Estimated by a model fitted to DFT

P-62m Pd2Si(0001) deposited on Fm-3m ZrC(100)
functional: ML-r2SCAN+rVV10
work of separation: 2.63 J/m²

P6_3/mcm Sc5Si3(0001) deposited on Fm-3m PtSn2(111)
functional: ML-r2SCAN+rVV10
work of separation: 2.6 J/m²